Wherever a method is named below, the value is a machine-learned estimate of what it would give, not a calculation or measurement. Some random noise has been added.

Note on a film of TiN(001) on FeSi-type CoSi(110) with Zr at 6.5 atoms per nm² at the interface (remark: this method has passed no lab check, and failed one on pairs that react): relaxed separation work (lower of the values for leaving the impurity on the film or on the substrate) with ML-r2SCAN+rVV10 is about 2.44 J/m².
Method: ML-r2SCAN+rVV10; property: relaxed work of separation (impurity left on the energetically preferred surface); structure: the V(110)/orthorhombic perovskite-type LaInO3(100) junction incorporating H at a coverage of 0.44 ML (remark: this method failed a lab check: a work of adhesion's change between two substrates); value: about 2.69 J/m2.
ML-HSE06 binding energy (cost of moving the two defects far apart, all species neutral) for the Co-on-Si substitution next to the O_Si substitutional defect in silicon: 1.6 eV.
Estimated segregation energy (dopant energy at the best interface site minus that inside the semiconductor) for substitutional Ga on the Si site at the interface of ScGe on Si(110) (remark: an idealized interface) (ML-r2SCAN): -1.11 eV.
For reference, the ML-HSE06 complex binding energy (sum of the two neutral formation energies minus that of the neutral pair) for a complex of the S-on-Si substitution and one Y atom in place of a host Ge atom at nearest-neighbour separation in SiGe, ordered as zinc blende (the real alloy is random) is about 2.4 eV.
ML-HSE06 predicts the binding energy for a defect pair in bulk hexagonal BN with Hf occupying one B site next to Na occupying one B site (remark: all defects neutral) to be about 5.1 eV.
The dopant segregation energy (best interface site relative to the semiconductor interior, negative if the interface is preferred) obtained with ML-r2SCAN for Cu at an interstitial site in the interfacial region of Lu3Si5 (AlB2 type with ordered vacancies)/Ge(111) (remark: an idealized interface) is about -1.7 eV.
In this work, the bulk-to-interface transfer energy (dopant energy at the best interface site minus that in the semiconductor) for a single Ag interstitial at the plane of contact between Yb and SiGe(001) (remark: an idealized interface) at the ML-r2SCAN level is -3.4 eV.
In ML-HSE06, the defect-pair binding energy associated with one Cl atom in an interstitial position paired with In occupying one Ge site at nearest-neighbour distance in Ge (Fd-3m) (remark: all defects neutral) is 0.6 eV.
The predicted bulk-to-interface segregation energy for an interstitial Ag atom located at the Ge(001)/Os (hcp) boundary (remark: an idealized interface), using ML-r2SCAN, is about -1.8 eV.
ML-HSE06 interstitial-to-cluster binding energy for the vacancy-dopant cluster Ge4V in Si after capturing a single B interstitial (remark: all defects neutral): 6.5 eV.
The ML-r2SCAN result for the dopant segregation energy (positive if the dopant prefers the semiconductor interior to every interface site) of As on the Si sublattice at the boundary between Si(001) and a film of ScGe (remark: an idealized interface) is -1.48 eV.
